| Compound | Symmetry | Functional | Result |
|---|---|---|---|
| NaCdAlP2 | P2/m, #10 | ML-r2SCAN+rVV10 shifted to the HSE06 gap | birefringence at 589 nm 0.3 |
| Sc3ReO | R-3c, #167 | ML-DFT-r2SCAN | states at the Fermi level 0.63 per eV per atom |
| Ni3Ga2Al3 | P6_3/mmc, #194 | ML-DFT-r2SCAN | mean phonon frequency 218 cm-1 |
| Sr7CuMnTe7O24 | R3m, #160 | ML-r2SCAN+U | hole density of states mass 5 m_e |
| Pt3B | Pnma, #62 | ML-DFT-r2SCAN | vibrational free energy (1000 K) -408 meV/atom |
| NdPt4In | F-43m | ML-DFT-r2SCAN | density 16 g/cm³ |
| CsNbNi6Bi6O17 | P41212 | ML-DFT-r2SCAN | mean longitudinal polar phonon 45 meV |
| dehydrated K-natrolite (K2Al2Si3O10) | - | ML-DFT-r2SCAN | highest polar longitudinal frequency 1140 cm-1 |
| Zr2BMo | Cmcm, #63 | ML-DFT-PBEsol | density 7.5 g/cm³ |
| ErAsSe | Pnma, #62 | ML-DFT-r2SCAN | vibrational free energy (100 K) 20 meV/atom |
| Al2SbN | P-3m1 | ML-DFT-r2SCAN | cohesive energy 4.2 eV/atom |
| cubic lithium chloride (100) with a tetragonal AgLaOS(001) overlayer | - | ML-r2SCAN+rVV10 with HSE06 band edges | conduction offset (film less substrate) -2.3 eV |